Surrogate-model predictions

cubic ZnSe, F–Sr defect pair (F_{Se}–Sr_{Zn})
functional: ML-estimated DFT-HSE06
remark: shallow levels aren't counted
(-/+) charge transition level below the CBM: 0.24 eV

alpha-Al2O3 (space group R-3c), W–Cu defect pair (W_{Al}–Cu_{i})
functional: surrogate DFT-HSE06
binding energy (Fermi level in the middle of the gap, > 0 is attractive): 0.16 eV